compound & symmetry & system & functional & remark & acceptor level (0/−1) above E$_v$ [eV] \\
\hline
AgP$_{15}$ & P$\bar{1}$, #2 & gallium dopant on a phosphorus site & ML-DD-RSH-CAM & further charges may be stable & 0.8 \\
Ru2Si3 & Pbcn & Al on Si's site & ML-r2SCAN with HSE06 band edges & further charges may be stable & 0.0 \\
ordered Rb$_{0.5}$K$_{1.5}$SeO$_4$ & P$\bar{3}$m1, #164 & potassium-on-selenium antisite & ML-DD-RSH-CAM & further charges may be stable & 5.2 \\
Ge$_2$Sb$_2$Se$_5$ & P$\bar{3}$m1, #164 & antimony vacancy & ML-HSE & further charges may be stable & 0.0 \\
In$_7$P$_4$Rb$_7$S$_{20}$ & P4$_2$/mnm, #136 & sulfur-on-rubidium antisite & ML-HSE & further charges may be stable & 0.9 \\
BaGeO$_6$Te & P312, #149 & antimony dopant on a tellurium site & ML-r2SCAN with HSE06 band edges & further charges may be stable & 1.8 \\
AlCuSe$_4$Sn & I$\bar{4}$, #82 & titanium dopant on an aluminum site & ML-HSE & further charges may be stable & 1.6 \\
Fe$_3$MgSb$_3$Ta$_2$ & Cc, #9 & oxygen dopant on an antimony site & ML-HSE & further charges may be stable & 0.6 \\
In$_2$O$_5$Sr$_2$ & C2/m, #12 & carbon dopant on an oxygen site & ML-r2SCAN with HSE06 band edges & further charges may be stable & 2.3 \\
Ag$_2$BeGeSe$_4$ & I$\bar{4}$, #82 & silver vacancy & ML-HSE & further charges may be stable & 0.0 \\
Te & R$\bar{3}$, #148 & nitrogen on a lattice site & ML-DD-RSH-CAM & further charges may be stable & 0.0 \\
ordered MgSn$_{0.5}$Ge$_{0.5}$P$_2$ & I$\bar{4}$, #82 & aluminum dopant on a tin site & ML-r2SCAN with HSE06 band edges & further charges may be stable & 0.1 \\
Ba$_3$Ca$_2$N$_6$Si$_2$ & C2/c, #15 & carbon dopant on a nitrogen site & ML-HSE & further charges may be stable & 1.2 \\
HgNa$_2$O$_2$ & I4/mmm, #139 & lithium dopant on a mercury site & ML-r2SCAN with HSE06 band edges & further charges may be stable & 1.5 \\
Bi2Ge3O9 & P63/m & Al on Ge's site & ML-r2SCAN with HSE06 band edges & further charges may be stable & 0.9 \\
LaPS$_4$ & I4$_1$/acd, #142 & magnesium dopant on a lanthanum site & ML-HSE & further charges may be stable & 0.7 \\